Rough figures, taken from calculations and perturbed at random.

The hole barrier from the first layer into the second obtained with approximate HSE06 with spin–orbit coupling for In0.0625Al0.9375P/AlAs0.1875P0.8125 (substrate: GaP(001)) is about 0.0 eV.
The binding energy (positive if they attract) (Fermi level at the host's own trapped hole's level) for the La_Hf–Y_Hf complex in monoclinic HfO2 (P21/c) (remark: the host may rearrange around La_Hf–Y_Hf(+1); a lower state of La_Hf–Y_Hf(+1) may be missing; the host may rearrange around La_Hf(+2); the host may rearrange around Y_Hf(+1)), according to approximate HSE06, is 1.2 eV.
The approximate HSE06 prediction for the transition level below conduction band (-1/-2) of the Re_W–V_W complex in tungstenite (WS2) (P63/mmc) is 0.80 eV.
Our approximate r2SCAN estimate of the segregation energy (from the interior of GaAs) for Si_Ga or Si_In at the In0.5Ga0.5P/GaAs(001) interface (1.56×10¹⁴/cm²) is -0.23 eV.
For Ti migration by the interstitial mechanism in LaAlO3 (R-3c, rhombohedral, charge +2) (remark: At the highest saddle the closed shell isn't the lowest electronic state; If the spin changes on the way, to 2 unpaired electrons, the barrier in r2SCAN could be as low as 0.64 eV; If the spin changes on the way, to 2 unpaired electrons, the barrier in HSE06 could be as low as 0.59 eV), the migration barrier (along [1 2 -1]) expected from approximate r2SCAN is about 1.38 eV.
In the approximate r2SCAN+rVV10 description of Pm-3m LaPb3(110) on P6/mmm SrAg5(0001), the work of separation is 1.7 J/m².
We report the approximate r2SCAN transition level above valence band (0/-2) for the Zn_Al–Cu_i complex in α-Al2O3 (R-3c) (remark: the host may rearrange around Zn_Al–Cu_i(-2); Zn_Al–Cu_i can rearrange into a lower defect) as 6.82 eV.
[approximate HSE06] The segregation energy (from the interior of GaAs) for substitutional Sb on the As site at the Al0.25Ga0.75As/GaAs(001) interface (1.56×10¹⁴/cm²) is about 0.07 eV.
Our approximate PBE0 estimate of the transition level above valence band (+1/-1) for the Sn_In–V_Zn complex in monoclinic InGaZnO4 (indium gallium zinc oxide) (P2/m, compositionally ordered alloy) (remark: the host may rearrange around Sn_In–v_Zn(+1); Sn_In–v_Zn can rearrange into a lower defect) is about 1.8 eV.
The hole barrier for a cubic TiW(110) [bcc (110)]/orthorhombic Rb2S5(001) Schottky contact (remark: this method failed a lab check: a barrier's change between two metals on one substrate), according to approximate r2SCAN+rVV10 with HSE06 band edges, is 1.7 eV.
In approximate r2SCAN, the binding energy (positive if they attract) (v_O(0) + v_Zr(-4) → v_O–v_Zr(-4)) associated with the V_O–V_Zr complex in monoclinic ordered Hf0.5Zr0.5O2 (Pc, compositionally ordered alloy) (remark: v_Zr can rearrange into a lower defect) is about 0.19 eV.
For reference, the approximate r2SCAN transition level above valence band (+1/0) for the F_O–Zn_Al complex in sapphire (Al2O3) is about 0.53 eV.
Q: What is the approximate HSE06 binding energy (positive if they attract) (F_N(+2) + v_Ga(-2) → F_N–v_Ga(0)) for F on N's site next to a vacancy of Ga in wurtzite GaN (P63mc)? A: about 3.47 eV.
